Properties predicted by machine learning for materials that may not exist (not simulated directly):

Compound	Symmetry	Theory	Debye temperature [K]
Li2AlV2B8	I4/mmm	ML-r2SCAN	954